Rough figures, taken from calculations and perturbed at random.

Checked the approximate DFT (r2SCAN) band offset shift (GaAs − Ge) for substitutional Si on the Ge site at the GaAs/Ge(110) interface (0.73×10¹⁴ per cm²) and got 0.0 eV.
Based on approximate r²SCAN+rVV10 with HSE06 band edges, the conduction band discontinuity ΔE_c (positive if higher in GeI2) for a GeI2/GaS heterobilayer is estimated at about -0.6 eV.
The approximate r²SCAN+rVV10 with HSE06 band edges result for the conduction band discontinuity ΔE_c (positive if higher in SrZrN2) of a film of rhombohedral SrZrN2(10-14) on tetragonal CuAlS2(101) is -0.7 eV.
Note on Zn replacing Al or In at the interface of In0.5Al0.5As grown on InP(001) (1.43×10¹⁴ per cm²): impurity segregation energy (interface minus bulk In0.5Al0.5As) with approximate hybrid DFT (HSE06) is 0.01 eV.
The approximate r²SCAN+rVV10 with HSE06 band edges prediction for the conduction band discontinuity ΔE_c (positive if higher in BiFeO3) of a film of rhombohedral BiFeO3(11-20) on hexagonal Si3N4(10-10) is about -3.19 eV.
If approximate DFT (r2SCAN) is used for vacancy-assisted diffusion of substitutional Te on As sites in ordered zinc-blende InGaAs2 (#115, 2+ charge state) (remark: The guest and the vacancy have formal charges of one sign, so they may repel, and be kept together only by the definition; In r2SCAN, at the highest saddle, a mostly filled level lies 0.22 eV above the host's conduction edge, so with that method's gap the defect may not hold this charge there), the resulting upper limit of the migration energy for three-dimensional diffusion is about 2.35 eV.
Result for C on N's site next to a vacancy of B in h-BN (P63/mmc) (remark: C_N–v_B(-3) may not be converged; C_N–v_B can rearrange into a lower defect), approximate DFT (r2SCAN) level, E(3-/2-) - E_VBM: 4.64 eV.
The table lists the approximate r²SCAN (VASP, relaxed, k points: 4, spin orbit: False) ΔSBH for electrons for Se_i in the a-Hf0.50Si0.50 layer of a contact to Si (site 3, coordination 2 Hf + 5 Si, sample 4) as about -0.06 eV.
We consider phosphorus replacing silicon at site 2 (surrounded by 1 Zr and 4 Si) in atomic plane 2 of sample 2 of an amorphous Zr0.50Si0.50 contact on silicon, for which the approximate r²SCAN (VASP, unrelaxed) ΔSBH for electrons is -0.3 eV.
We consider Zr-terminated CaZrO3(010) (orthorhombic perovskite type) covered by W(110), for which the approximate r²SCAN+rVV10 with HSE06 band edges electron Schottky barrier is about 2.02 eV.
With the approximate DFT (r2SCAN) functional, the impurity segregation energy (interface minus bulk GaAs) for substitutional P on the As site at the Al0.25Ga0.75As/GaAs(001) interface (1.56×10¹⁴ per cm²) works out to 0.0 eV.
